Ga2InAs3 (space group No. 5) by ML-HSEsol -> ε∞ 11.2
Sr23Nb4TcPdO34 (space group No. 2) by ML-r2SCAN -> ε∞ 4.27
Ba2Ag2TeSe2 (space group No. 12) by ML-r2SCAN -> electronic part of the relative permittivity at the r²SCAN level 6.69
BaIn2SnO6 (space group No. 146) by ML-r2SCAN -> ε∞ 4.14
La2TiP2O2 (space group P-4m2) by ML-r2SCANh -> ε∞ 9.1
LaYO3 (space group No. 12) by ML-HSE06 -> ε∞ 3.77
Ba2Nb2O7 (space group P21) by ML-HSE06 -> ε∞ 4.14
NaIn3SiSb2 (space group No. 156) by ML-r2SCAN -> electronic part of the relative permittivity at the r²SCAN level 15.1
PrAsO3 (space group No. 14) by ML-HSE06 -> ε∞ 3.97
SrVGe2O7 (space group No. 87) by ML-r2SCAN+U and HSE06 -> ε∞ 3.58
BaAl(BO3)F2 (space group P-62c) by ML-r2SCAN -> ε∞ 2.66
Sr2MnTaO6 (space group No. 20) by ML-r2SCAN -> ε∞ 5.07
MnInCr2O6 (space group P1) by ML-HSE06 -> ε∞ 5.08
RbAuUS3 (space group No. 63) by ML-HSE06 -> ε∞ 5.62
RbW2O6 (space group C2/m) by ML-r2SCAN -> ε∞ 5.06
ZnSn(BO3)2 (space group R-3) by ML-r2SCANh -> ε∞ 3.33